Rough figures, taken from calculations and perturbed at random.

Here the highest saddle-point energy for solute jumps for silicon-vacancy-assisted migration of silicon-site bismuth in 3C-carborundum (-1 charge state, unpaired electrons: 2) (remark: The final single points moved r2SCAN's barrier by +0.19 eV, so it depends on the k-points, or on which electronic state a run finds; At the lowest form or the saddle a carrier is only weakly bound, and spreads over much of the supercell; In HSE06 the form with 0 unpaired electrons is 0.09 eV lower, and its own barrier is 4.93 eV) is given by approximate HSE as 3.1 eV.
Based on approximate HSE, the highest saddle-point energy for solute jumps for selenium-vacancy-assisted migration of selenium-site sulfur in bulk 2H-tungsten(IV) selenide (neutral) is estimated at about 3.60 eV.
Note that the approximate r²SCAN highest saddle-point energy for solute jumps for Cl migration by the vacancy mechanism in Sc2O3 (Ia-3, bixbyite, on O's site, paired with a vacancy of O, charge +1) (remark: At the lowest form or the saddle a carrier is only weakly bound, and spreads over much of the supercell) is about 1.6 eV.
Going by approximate r²SCAN, the highest saddle-point energy for solute jumps for Ge migration by the vacancy mechanism in Au (Fm-3m, fcc, on Au's site, paired with a vacancy of Au) should be about 0.44 eV.
Property: highest saddle-point energy for solute jumps; system: Ge migration by the vacancy mechanism in GaAs (F-43m, zinc-blende, on Ga's site, paired with a vacancy of Ga, charge -2); approximate r²SCAN value: about 2.2 eV.
Here the highest saddle-point energy for solute jumps for Ag migration by the vacancy mechanism in W (Im-3m, bcc, on W's site, paired with a vacancy of W) is given by approximate r²SCAN as about 0.15 eV.
Evaluating the highest saddle-point energy for solute jumps for niobium-vacancy-assisted migration of niobium-site germanium in bcc columbium with approximate r²SCAN gives 0.7 eV.
According to approximate HSE, the highest saddle-point energy for solute jumps for oxygen-vacancy-assisted migration of oxygen-site chlorine in rhombohedral lanthanum aluminium oxide (+3 charge state) (remark: The guest and the vacancy have formal charges of one sign, so they may repel, and be kept together only by the definition) equals about 0.57 eV.
Approximate HSE puts the highest saddle-point energy for solute jumps for gallium-vacancy-assisted migration of gallium-site scandium in zincblende gallium monoarsenide (-3 charge state) at 0.37 eV.
With exchange and correlation described by approximate r²SCAN, the highest saddle-point energy for solute jumps for In migration by the vacancy mechanism in GeO2 (P42/mnm, rutile, on Ge's site, paired with a vacancy of Ge, charge -5) (remark: The guest and the vacancy have formal charges of one sign, so they may repel, and be kept together only by the definition) is 1.47 eV.
Approximate r²SCAN puts the highest saddle-point energy for solute jumps for hafnium-vacancy-assisted migration of hafnium-site niobium in monoclinic hafnium(IV) oxide (-3 charge state) at about 3.3 eV.
The approximate HSE result for the highest saddle-point energy for solute jumps of titanium-vacancy-assisted migration of titanium-site germanium in anatase titanium(IV) oxide (-4 charge state) (remark: The r2SCAN search in 96 sites also met a path whose top is at only about 2.0 eV) is 1.78 eV.
Here the highest saddle-point energy for solute jumps for Au migration by the vacancy mechanism in Ta (Im-3m, bcc, on Ta's site, paired with a vacancy of Ta) is given by approximate r²SCAN as 0.88 eV.
Next is lanthanum-vacancy-assisted migration of lanthanum-site calcium in hexagonal lanthanum sesquioxide (-4 charge state) (remark: The guest and the vacancy have formal charges of one sign, so they may repel, and be kept together only by the definition), where approximate r²SCAN puts the highest saddle-point energy for solute jumps at about 1.15 eV.
The approximate HSE prediction for the highest saddle-point energy for solute jumps of fluorine-vacancy-assisted migration of fluorine-site oxygen in orthorhombic yttrium(III) fluoride (neutral) is about 0.63 eV.
What does approximate r²SCAN give for the highest saddle-point energy for solute jumps of nitrogen-vacancy-assisted migration of nitrogen-site carbon in zincblende boron nitride (neutral)? about 6.6 eV.
If you need the highest saddle-point energy for solute jumps for tantalum-vacancy-assisted migration of tantalum-site niobium in bcc elemental tantalum, approximate r²SCAN gives about 0.67 eV.
